ML estimates for materials that may not exist (not first-principles results):

crystal  symmetry  functional  shear modulus [GPa]
Sc2SeP  Pmmn  ML-DFT (r2SCAN)  63
Ce6In2Co3Au3C  P4/mmm  ML-DFT (r2SCAN)  30.2
Mg4Te3S  P-1  ML-r2SCAN+rVV10  14.3
La3RhC2  P31m, no. 157  ML-r2SCAN+rVV10  14.9